Estimated by a model fitted to DFT

Cr(110)–ScB2(10−11) (aluminium diboride type) interface | ML-r2SCAN+rVV10 (remark: this method has passed no lab check, and failed one on pairs that react) | W_sep: 3.72 J/m2